Approximate values from a learned model for possibly hypothetical materials (not simulated directly)

Compound; Symmetry; Case; Functional; Remark; Result
calcium niobium oxide (Ca2Nb2O7); Cmc21; (110) surface plane; ML-RPBE; -; energy of adsorption of CH3 (GGA-RPBE) 1.52 eV
amorphous Al–Ti–P–Si–O (17.2 at.% Al, 7.4 at.% Ti, 6.3 at.% P, 4.2 at.% Si and 64.9 at.% O); -; -; ML-r2SCAN+rVV10; a learned potential made the glass; Young modulus 100 GPa
Pd in the Au matrix (T = 800 K); -; -; ML-r²SCAN; -; free energy of grain boundary segregation -0.06 eV
indium aluminum antimonide (In2AlSb3); I-4m2; chromium-for-indium substitution; ML-HSE; further charges may be stable; (0/+1) level relative to the valence band maximum 0.01 eV